Crystal & Space group & Case & Method & Remark & Result \\
\hline
SrRuSbAs2 & I-4m2 & - & ML-r2SCAN & - & transverse contraction ratio 0.36 \\
Y3(BO3)Se3 & P-1 & - & ML-r²SCAN shifted to the HSE06 gap & - & estimated optical absorption onset relative to E$_{g}$ 0.65 eV \\
K$_{3}$SrPu$_{3}$S$_{8}$ & R$\bar{3}$m, no. 166 & - & ML-r²SCAN+rVV10 & - & estimated fundamental gap including spin–orbit effects 0.1 eV \\
BaSb$_{2}$O$_{6}$ & P$\bar{3}$1m, no. 162 & tellurium substituting for barium & ML-DD-RSH-CAM & further charges may be stable & transition level ε(0/-) measured down from the CBM 1.2 eV \\
SrV$_{6}$Sb$_{8}$Te & Fmmm, no. 69 & - & ML-r2SCAN & - & Debye velocity 3.0 km/s \\
TaRh$_{2}$Ge$_{2}$ & Pnnm, no. 58 & - & ML-r2SCAN & - & RMS Fermi velocity 2.5 ×10⁵ m/s \\
In$_{x}$Ga$_{1-x}$N (x = 0.25)–Al$_{x}$Ga$_{1-x}$N (x = 0.125) heterointerface, strained to Al$_{0.6875}$Ga$_{0.3125}$N (0001) & - & - & ML-HSE06 + SOC & - & estimated E$_{g}$(Al$_{0.125}$Ga$_{0.875}$N) 3.5 eV \\
In$_{6}$CrGe$_{2}$S$_{14}$ & P1, no. 1 & - & ML-r²SCAN+rVV10 & - & magnetic moment 0.10 Bohr magnetons per atom \\
LaBiO$_{2}$I$_{2}$ & P4mm, no. 99 & - & ML-r²SCAN+rVV10 shifted to the HSE06 gap & - & photovoltaic efficiency limit of a 0.5 μm film from direct optical transitions 5 % \\
SrMg5Pt2 & Immm & - & ML-r2SCAN & - & plasmonic figure of merit −ε′/ε″ at 633 nm 1.2 \\
MgY3Ir8 & R3m & - & ML-r2SCAN & - & ρλ along the worst axis 20 ×10⁻¹⁶ Ω m² \\
ordered TiGe$_{1.5}$Si$_{0.5}$ & Pmma, no. 51 & - & ML-r2SCAN & - & vibrational Helmholtz energy A$_{vib}$ at 600 K -111 meV/atom \\